Surrogate-model predictions for materials that may not exist

ML-r2SCAN meta-GGA run on molybdenum arsenide (Mo5As4) (I4/m) finished: ε2^inter(0.5 eV) = 38.8
ML-r2SCAN meta-GGA run on YCuZn2 intermetallic (Cmcm) finished: ε2^inter(0.5 eV) = 73
ML-r2SCAN+rVV10 run on zinc iridium telluride (ZnIrTe4) (C2/m) finished: ε2^inter(0.5 eV) = 37.2
ML-r2SCAN meta-GGA run on Au4Cu2Ga2MgErBa (Immm) finished: ε2^inter(0.5 eV) = 75
ML-r2SCAN meta-GGA run on YMg2Cu9 intermetallic (P63/mmc) finished: ε2^inter(0.5 eV) = 157
ML-r2SCAN meta-GGA run on LaRhZnGa intermetallic (R3m) finished: ε2^inter(0.5 eV) = 69
ML-r2SCAN meta-GGA run on Sr2YRh4Sn3 intermetallic (P-4m2) finished: ε2^inter(0.5 eV) = 58
ML-r2SCAN meta-GGA run on thorium cobalt rhenium nitride (Th4Co3ReN8) (P2/m) finished: ε2^inter(0.5 eV) = 19.4
ML-r2SCAN meta-GGA run on Ca2AgIn5 intermetallic (I4/mmm) finished: ε2^inter(0.5 eV) = 82
ML-r2SCAN meta-GGA run on Sr3In2Al2 intermetallic (Immm) finished: ε2^inter(0.5 eV) = 20.9
ML-r2SCAN meta-GGA run on SrAg2Zn intermetallic (Pnma) finished: ε2^inter(0.5 eV) = 80
ML-r2SCAN meta-GGA run on YPt2Sn intermetallic (Cmcm) finished: ε2^inter(0.5 eV) = 36.9
ML-r2SCAN meta-GGA run on Nb3Co3Ir2 (Pmmm) finished: ε2^inter(0.5 eV) = 83
ML-r2SCAN+rVV10 run on gallium tantalum selenide (GaTaSe4) (C2/m) finished: ε2^inter(0.5 eV) = 5.0
ML-r2SCAN meta-GGA run on Mg4Mn4Al3Ga3 intermetallic (I4/mmm) finished: ε2^inter(0.5 eV) = 67
ML-r2SCAN meta-GGA run on Ta3W2Ni4 intermetallic (I4/mmm) finished: ε2^inter(0.5 eV) = 55
ML-r2SCAN meta-GGA run on Hf4Co7Ge6 (Im-3m) finished: ε2^inter(0.5 eV) = 22.9
ML-r2SCAN meta-GGA run on Ba3Al7Zn10Si6Au13 (Pmmm) finished: ε2^inter(0.5 eV) = 73
ML-r2SCAN meta-GGA run on La4Cu2As3O2 (I4/mmm) finished: ε2^inter(0.5 eV) = 4.13
ML-r2SCAN meta-GGA run on Hf3Tc2Ni intermetallic (P-3m1) finished: ε2^inter(0.5 eV) = 68
ML-r2SCAN meta-GGA run on yttrium nickel ruthenium boride (YNiRu2B) (P4/mmm) finished: ε2^inter(0.5 eV) = 36.0
ML-r2SCAN meta-GGA run on Ta2Cu3N5F2 (Cmmm) finished: ε2^inter(0.5 eV) = 9.0
ML-r2SCAN meta-GGA run on HfV2Mg9 intermetallic (P4/mmm) finished: ε2^inter(0.5 eV) = 54
ML-r2SCAN meta-GGA run on orthorhombic Y3Ge5 finished: ε2^inter(0.5 eV) = 53